europium(II) tungstate (EuWO4) (I41/a) / ML-PBEsol+U / ionic permittivity: 7.6
Ta2Cr3Au (Cm) / ML-r²SCAN / universal anisotropy index: 0.34
Cs6USbSeS7 (R3c) / ML-r2SCAN+rVV10 / distance to the next conduction band of its spin: 0.00 eV
VAlGe2 (R-3m) / ML-r²SCAN / interband ε2 (1.25 eV): 20.8
Mg4GaGePd8Pt4 (P-6) / ML-r²SCAN / lowest plasma frequency: 3.57 eV
Ba6Zn2In6Bi2Pd7 (C2/m) / ML-r²SCAN / transverse sound speed: 1.51 km/s
MoAlGe (Cmcm) / ML-r²SCAN / interband ε2 (1 eV): 10.5
Ca2ZnGa (Amm2) / ML-r²SCAN / states at the Fermi level: 0.578 per eV per atom